Machine-learning estimates, not calculations

* cubic TbNiSb (110)/cubic BeTe (110): estimated r2SCAN+rVV10 W_sep 1 J/m2
* rhombohedral Pd20Te7 (01-12)/cubic Ir (100): estimated r2SCAN+rVV10 W_sep 3.5 J/m2
* Ti-ended CaTiO3 (010) (orthorhombic perovskite type)/Zn (0001) interface: estimated r2SCAN+rVV10 (remark: this method failed a lab check: a work of adhesion's change between two substrates) W_sep 0.7 J/m2
* TiSi2 (010) (Fddd)/tetragonal LaCuOSe (101): estimated r2SCAN+rVV10 (remark: this method failed a lab check: work of separation) W_sep 1.5 J/m2